{"compound": "BaZnGaS3", "space_group": "No. 8", "system": "at 300 kelvin", "method": "ML-r2SCAN meta-GGA", "tunnelling percent of conductivity": 8.1}
{"compound": "Ba8Fe2Ru2O13", "space_group": "No. 12", "system": "at 300 kelvin", "method": "ML-r2SCAN+U", "tunnelling percent of conductivity": 11.6}